ML-PBEsol gives Co1 La1 Y2 (Pnma, No. 62) a formation energy of -0.1 eV per atom.
ML-r2SCAN gives Rb1 Se6 Th2 (Immm, No. 71) a formation energy of -1.7 eV per atom.
ML-r2SCAN predicts that Ga3 Hf3 Pb1 Pt1 Ru2 (I4̄m2, No. 119) has a formation energy of -0.6 eV per atom.
ML-r2SCAN+rVV10 gives Bi1 S5 Sn1 Y1 (I4/mmm, No. 139) a formation energy of -1.0 eV per atom.
ML-r2SCAN+rVV10 predicts that La7Te8 (Cmce) has a formation energy of -1.8 eV per atom.
ML-r2SCAN gives Ba1 Ca1 La2 Pt1 (P4/mmm, No. 123) a formation energy of -0.5 eV per atom.
ML-r2SCAN gives Ag4 In4 Pb3 (C2/m, No. 12) a formation energy of 0.1 eV per atom.
ML-HSE06+D3 predicts that Mg2 Ra1 Sb2 (Pnma, No. 62) has a formation energy of -0.8 eV per atom.